Estimated by a model fitted to DFT

* HfO₂ (Pca2₁), complex of zirconium incorporated on the hafnium sublattice and lithium incorporated on the hafnium sublattice: ML-predicted HSE06 hybrid DFT (remark: shallow levels aren't counted) trap level Et − Ev (-/3-) 1.66 eV